A fitted model's guesses for materials that may not exist

We ran ML-r²SCAN on Cs2Li4Ta3Au3O15 [P-1, #2] and found that its static permittivity is 8.9.
When BiCuO2 [C2/c] is calculated with ML-r²SCAN, the static permittivity is 15.9.
We ran ML-r²SCAN and r²SCAN+rVV10 on KSb3S6 [C2/c] and found that its static permittivity is 30.8.
When Cu2ZrTe2Se [C2/m, #12] is calculated with ML-r²SCAN and HSE06, the static permittivity is 14.5.
We ran ML-r²SCAN+U and HSE06 on Mg8ZnCd2CuNi2O14 [P2/m, #10] and found that its static permittivity is 13.8.
We ran ML-r²SCAN and r²SCAN+rVV10 on K3Ra3Sb3MoSe11 [C2/c, #15] and found that its static permittivity is 16.3.
We ran ML-r²SCAN and r²SCAN+rVV10 on Sc2GeTe4 [C2/m, #12] and found that its static permittivity is 55.0.
We ran ML-r²SCAN and r²SCAN+rVV10 on Na2CdSiSe4 [Pmn2_1, #31] and found that its static permittivity is 7.7.
When LiGd2OsO6 (lithium gadolinium osmium oxide) [Pbcn, #60] is calculated with ML-r²SCAN, the static permittivity is 20.7.
We ran ML-r²SCAN on Li4CaCr3O12 (lithium calcium chromium oxide) [I-4, #82] and found that its static permittivity is 8.6.
We ran ML-r²SCAN on Ta2NbCuO8 [P21/c] and found that its static permittivity is 35.9.
When CHP [R3m, #160] is calculated with ML-r²SCAN, the static permittivity is 5.17.
When Sc4AgBi4SbS14 [R3m] is calculated with ML-r²SCAN and r²SCAN+rVV10, the static permittivity is 29.9.
When Zr2TeSeO10 [C2/c, #15] is calculated with ML-r²SCAN, the static permittivity is 15.1.
When AgCa14InO16 [P4/mmm] is calculated with ML-r²SCAN+U and HSE06, the static permittivity is 14.9.
We ran ML-r²SCAN+U and HSE06 on Er2NpO6 (erbium neptunium oxide) [P4_2/mnm, #136] and found that its static permittivity is 15.4.
When Cs2HgS2 [Pbam] is calculated with ML-r²SCAN, the static permittivity is 6.8.
We ran ML-r²SCAN+U, with HSE06's ε∞ on CaNiBiSbO6 [C2/m, #12] and found that its static permittivity is 21.6.
When Ba3La3Al3Cu3N11 [P-1, #2] is calculated with ML-r²SCAN, the static permittivity is 24.8.
When ScIn(AsO4)2 [I-4m2, #119] is calculated with ML-r²SCAN, the static permittivity is 11.8.
We ran ML-r²SCAN on ThZrSi2O8 [I-4m2] and found that its static permittivity is 12.9.
We ran ML-r²SCAN on CsSc(TeO3)2 [P-4] and found that its static permittivity is 8.9.
When SrY2O4 (strontium yttrium oxide) [Fd-3m, #227] is calculated with ML-r²SCAN, the static permittivity is 12.8.
We ran ML-r²SCAN on TmBi2O4I [P4/mmm, #123] and found that its static permittivity is 25.0.
When GaVO4 [P21/c] is calculated with ML-r²SCAN and PBEsol+U, the static permittivity is 9.6.
We ran ML-r²SCAN on Li3Y3Sb2Te7S2 [P-1, #2] and found that its static permittivity is 37.5.
We ran ML-HSE06 on CNbN3 [I2_12_12_1, #24] and found that its static permittivity is 24.8.
When MgTi2GeO6 [R3, #146] is calculated with ML-r²SCAN+U and HSE06, the static permittivity is 30.2.
When LiAlSe2 (lithium aluminum selenide) [I-42d, #122] is calculated with ML-r²SCAN+rVV10, the static permittivity is 6.9.
We ran ML-r²SCANh on RbBeTlCdSe4 [Cmcm, #63] and found that its static permittivity is 12.7.
When MgBi6GeAs2Se9 [P3m1, #156] is calculated with ML-r²SCAN+rVV10, the static permittivity is 71.
When Ag2Cr3TaS8 (silver chromium tantalum sulfide) [Pmna, #53] is calculated with ML-r²SCAN, the static permittivity is 17.1.